ZnTe(001) with a Ni₃Ge overlayer was studied in ML-DFT-r2SCAN, where its interface energy equals 1.27 J m-2.
Within ML-DFT-HSE06, RbTlAl₂Br₈ (R3̄) is found to have a predicted band gap Eg of 5.21 eV.
Within ML-DFT-r2SCAN, crystalline TaVC₂/amorphous ZrO₂ (remark: a learned potential made the glass; this method failed a lab check) is found to have a metal gate effective work function of 4.11 eV.
The interchange of one V atom and one C atom in V₂WC₃ (P6₃/mmc) (charge: 0) was studied in ML-DFT-r2SCAN, where its E_f (close antisite pair) equals 7.39 eV.
the Hg₀.₃₇₅Mg₀.₆₂₅Se/In₀.₃₇₅Ga₀.₆₂₅As interface (substrate: InP(001)) was studied in ML-HSE06 with spin–orbit coupling (remark: this method failed a lab check), where its VBO (Hg₀.₃₇₅Mg₀.₆₂₅Se − In₀.₃₇₅Ga₀.₆₂₅As) equals -0.96 eV.
The (101) surface of ordered CoFe₂Te₀.₇₅Se₂.₂₅ (I4mm) (from the bulk band edges) was studied in ML-r2SCAN+rVV10, where its ionization potential equals 5.12 eV.
ordered K₀.₅Li₀.₅SrOF₂ (Cmc2₁) was studied in ML-r2SCAN+rVV10, where its ΔEf equals -3.10 eV/atom.
melt-quenched amorphous 39.1Nb₂O₅-55.1SiO₂-5.8Y₂O₃ (mol%) was studied in ML-DFT-r2SCAN (remark: a learned potential made the glass), where its E_form equals -2.85 eV/atom.
P6/mmm CoSn(10-10) on R-3 CaPdF6(01-12) was studied in ML-r2SCAN+rVV10 (remark: this method failed a lab check), where its work of separation equals 2.72 J m-2.
Cs₂MgGeS₄ (P6₃mc) was studied in ML-r2SCAN and r2SCAN+rVV10, where its static εr equals 6.9.
Within ML-DFT-r2SCAN, Sr₃Ge₂O₇ (I4/mmm) is found to have a me* of 0.35 m_0.
Within ML-r2SCAN on a learned potential's paths, Ba diffusion via vacancies in BaTa₂O₆ (C222₁) (ion charge: 2, path: the easiest) is found to have a migration barrier of 2.21 eV.
Within ML-DFT-HSE06, an Auᵢ center in Rb₃PdH₅ (P4/mbm) (remark: further charges may be stable) is found to have a transition level ε(0/-1) measured from the VBM of 2.85 eV.
Pb₃Be/amorphous SiO₂ was studied in ML-DFT-r2SCAN (remark: a learned potential made the glass), where its unrelaxed Wad equals 0.11 J m-2.
The (100) surface of YSb₃S₄F₄ (Pm) was studied in ML-DFT-r2SCAN, where its surface energy equals 0.21 J m-2.
La3N4H3 (R3m) was studied in ML-DFT-r2SCAN, where its rigidity modulus equals 32.0 GPa.
MgAgAu₂ (Fm3̄m) was studied in ML-DFT-r2SCAN, where its rigidity modulus equals 24.9 GPa.
Within ML-DFT-r2SCAN, Ni₄ZnGa₃ (P4/mmm) is found to have a rigidity modulus of 52 GPa.
I4/mmm Sr4P2O(101) on P21/c ZrO2(11-1) was studied in ML-r2SCAN+rVV10 (remark: this method failed a lab check), where its work of separation equals 0.99 J m-2.
Within ML-DFT-r2SCAN, ordered BeGeAs₁.₅P₀.₅ (C2) is found to have an isotopically pure average lattice thermal conductivity at 300 K (r2SCAN, BTE) of 48 W/m-K.
Within ML-DFT-r2SCAN, the (202̄1) surface of ZrSc₄N₃ (P6₃/mmc) is found to have a surface energy of 1.64 J m-2.
CaP₂H₄O₄ (P2₁) was studied in ML-DFT-HSE06, where its ε_inf equals 2.44.
Within an ML model of the study of adsorption in HSE06+D4 (starting from r2SCAN's structures), the (110) surface of Nb5S4 (I4/m) is found to have a H adsorption energy (HSE06+D4) of -0.10 eV.
Interstitial H in Al2MoO6 (P42/mnm) was studied in ML-DD-RSH-CAM (remark: further charges may be stable), where its transition level ε(+1/0) measured from the VBM equals 2.19 eV.
amorphous Mg42As31Al23Ti4 oxide was studied in an ML model of a learned potential, where its density (d) equals 3.36 g/cm3.
Within an ML model of a dielectric-dependent hybrid with spin–orbit coupling, the β-Al₁.₅In₀.₅O₃/β-In₀.₅Ga₁.₅O₃ interface (substrate: β-Al₁.₅In₀.₅O₃(001)) (remark: this method failed a lab check) is found to have a VBO (β-Al₁.₅In₀.₅O₃ − β-In₀.₅Ga₁.₅O₃) of -0.42 eV.
Within an ML model of the study of adsorption in HSE06+D4 (starting from r2SCAN's structures), the (001) surface of BaS₂O₇ (P2₁) is found to have an adsorption energy E_ads of NH₃ calculated using HSE06 with the D4 dispersion correction of -1.14 eV.
The (121) surface of CuPt3S4 (P42/m) was studied in ML-DFT-r2SCAN, where its surface energy equals 0.94 J m-2.
Within ML-DFT-r2SCAN, crystalline Rh₃Ru/amorphous HfO₂ (remark: a learned potential made the glass; this method failed a lab check) is found to have a metal gate effective work function of 4.80 eV.
Within ML-r2SCAN+rVV10, ZrRh₃B (Pm3̄m) is found to have a rigidity modulus of 107 GPa.
melt-quenched amorphous 46.6Y₂O₃-47.3SiO₂-6.1Ta₂O₅ (mol%) was studied in ML-DFT-HSE06 (remark: a learned potential made the glass), where its predicted band gap (tail states included) equals 5.36 eV.
Within ML-DFT-HSE06, Rb2Sr3Si4Te4O24 (R-3) is found to have a predicted band gap Eg of 5.08 eV.